Predictions of a model fitted to DFT for real and hypothetical materials:

When zinc antimonite (110) (space group P4_2/mbc) (from the bulk band edges) is calculated with ML-r²SCAN+rVV10, the VBM depth below vacuum is 6.88 eV.

When CaHfTeO6 (110) (space group Pna2_1) (from the bulk band edges) is calculated with ML-r²SCAN, the VBM depth below vacuum is 7.12 eV.

When RbKPdTeO5 (10-1) (space group C2/m) (from the bulk band edges) is calculated with ML-r²SCAN, the VBM depth below vacuum is 4.55 eV.

We ran ML-HSE on erbium hydroxide (10-10) (space group P6_3/m) (from the bulk band edges) (remark: 4f levels left out) and found that its VBM depth below vacuum is 6.51 eV.

When the (20-1) surface of Sr2TaN3 (space group C2/c) (from the bulk band edges) is calculated with ML-HSE, the VBM depth below vacuum is 3.97 eV.

We ran ML-r²SCAN on cubic antiperovskite Sr3BiN (221) (from the bulk band edges) and found that its VBM depth below vacuum is 2.25 eV.

We ran ML-r²SCAN+U on AsCrF6 (40-41) (space group R-3) (from the bulk band edges) and found that its VBM depth below vacuum is 8.22 eV.

We ran ML-r²SCAN on cubic perovskite RbPaO3 (100) (from the bulk band edges) and found that its VBM depth below vacuum is 4.41 eV.